Surrogate-model predictions

Formula	Functional	Remark	Work of separation (WoS) [J m⁻²]
Fm-3m ThO2(111) on P-3m1 La2O3(01-11)	surrogate r²SCAN+rVV10	-	1.5
C2/m TaSb₂ (001)/R3̄m LiCoO₂ (101̄4) junction	surrogate r²SCAN+rVV10	this method failed a lab check: work of separation	2.3
I4̄2d AgAlTe₂ (110)/Pna2₁ BeSiN₂ (100) junction	surrogate r²SCAN+rVV10	-	1.8
P4₁2₁2 Ti₅Si₄ (001)/Pa3̄ PdSb₂ (100) junction	surrogate r²SCAN+rVV10	-	2.5
C2/m CuNbO3(110) on I4/mmm Bi2O2Te(101)	surrogate r²SCAN+rVV10	-	0.6
P6₃/mmc Ho (0001)/P6₃/mmc MnAs (101̄0) junction	surrogate r²SCAN+rVV10	-	2.9
Fm3̄m LuS (100)/Fd3̄m Ti₂C (100) junction	surrogate r²SCAN+rVV10	-	1.8
Fd3̄m SrPd₂ (100)/I4/mmm Sr₄As₂O (001) junction	surrogate r²SCAN+rVV10	this method failed a lab check: work of separation	1.4
Pm-3m Ca3SnO(110) on P3121 AlAsO4(01-12)	surrogate r²SCAN+rVV10	-	2.4
P6₃/mmc NbSe₂ (0001)/Pmmm KAuO₂ (011) junction	surrogate r²SCAN+rVV10	this method failed a lab check: work of separation	0.4
Pnma TiB (001)/F4̄3m ScNiSb (100) junction	surrogate r²SCAN+rVV10	this method failed a lab check: work of separation	3.6
C2/m Gd3BiO3(100) on Pm-3m KTaO3(110)	surrogate r²SCAN+rVV10	-	1.8
P6₃/mmc Lu (0001)/R3̄m B₆P (0001) junction	surrogate r²SCAN+rVV10	this method failed a lab check: work of separation	3.9
Fm3̄m Ir (111)/P6/mmm YB₂ (101̄1) junction	surrogate r²SCAN+rVV10	-	4.3
Fm3̄m LaMg₃ (100)/Fm3̄m Pd (100) junction	surrogate r²SCAN+rVV10	-	3.8
R3̄m KErS₂ (0001)/F4̄3m ZnSe (110) junction	surrogate r²SCAN+rVV10	-	0.2